Estimated by a model fitted to DFT

compound  method  remark  work of separation [J/m²]
Ti(10-11)/MnPd(001)  ML-r²SCAN+rVV10  -  4.46
Ir(001) on SiC(11−20) (4H structure)  ML-r²SCAN+rVV10  this method failed its lab check  4.17
Rh(111)/Ti5Al2C3(0001)  ML-r²SCAN+rVV10  -  5.97
V3Ge(110)/tetragonal MoO2(100)  ML-r²SCAN+rVV10  -  3.77
Gd2BiO2(101)/Rh(110)  ML-r²SCAN+rVV10  -  2.55
Li(110)/LaScO3(010) interface  ML-r²SCAN+rVV10  this method failed a lab check: a work of adhesion's change between two substrates  1.91
VTc(100)/HfSiS(001)  ML-r²SCAN+rVV10  -  2.23
YB2(10-11)/In6WO12(0001)  ML-r²SCAN+rVV10  this method failed a lab check: work of separation  2.49
Hf2Si(001)/Ca3AsN(100)  ML-r²SCAN+rVV10  this method failed a lab check: work of separation  1.16
CoSn(20-21)/fcc Co(100)  ML-r²SCAN+rVV10  -  3.35
ThN(111)/CaO2H2(0001)  ML-r²SCAN+rVV10  this method failed a lab check: work of separation  0.73
InGaAs2(100) [zincblende (110)]/AlInN2(100) [wurtzite (11-20)]  ML-r²SCAN+rVV10  -  1.28
ZrSiS(001)/Ta2Ni(110)  ML-r²SCAN+rVV10  -  2.92
ThTe(110)/Hf2Te(001)  ML-r²SCAN+rVV10  -  1.39
Sc(0001)/baddeleyite-structured ZrO2(001) interface  ML-r²SCAN+rVV10  this method failed a lab check: a work of adhesion's change between two substrates  2.68
TiAl3(101)/GaTe(20-1)  ML-r²SCAN+rVV10  this method failed a lab check: work of separation  0.76
Fm-3m Ir(111) on F-43m ZnSe(110)  ML-r²SCAN+rVV10  this method failed a lab check: work of separation  1.63
Fm-3m ScSe(100) on Pm-3m TlCl(100)  ML-r²SCAN+rVV10  this method failed a lab check: work of separation  0.34
SrZn2As2(0001)/PbS(111)  ML-r²SCAN+rVV10  -  0.64
Zr5Si3(10-10)/BP(110)  ML-r²SCAN+rVV10  this method failed a lab check: work of separation  3.59
MoSe2(0001)/LaInO3(110)  ML-r²SCAN+rVV10  -  0.37
PdTe(10-10)/V(100)  ML-r²SCAN+rVV10  -  3.32
P41212 Ti5Si4(100) on Fddd TiGe2(010)  ML-r²SCAN+rVV10  -  2.65
R-3c Ba3W2O9(01-12) on Pnma Ca2Si(011)  ML-r²SCAN+rVV10  -  0.94
Y(0001) on Ta-ended Ta2N(10−11) (ε-Fe2N structure)  ML-r²SCAN+rVV10  this method has passed no lab check, and failed one on pairs that react  3.55
Imm2 SrSi6N8(010) on R-3c TeO3(01-12)  ML-r²SCAN+rVV10  -  3.91
Cu(001)/SrVO3(110) interface  ML-r²SCAN+rVV10  this method has passed no lab check, and failed one on pairs that react  1.15
R-3m Pt3Te4(0001) on P21212 Pd7Se4(010)  ML-r²SCAN+rVV10  -  1.25
P21/m MoTe2(001) on Pm-3m NdHg(111)  ML-r²SCAN+rVV10  -  1.3
Ti3SiC2(10-12)/Na3OCl(110)  ML-r²SCAN+rVV10  this method failed a lab check: work of separation  1.1
Zr5Si3(10-10)/Ti5Al2C3(0001)  ML-r²SCAN+rVV10  -  4.05
Cmce BaB2Se6(001) on Fm-3m KH(110)  ML-r²SCAN+rVV10  -  0.26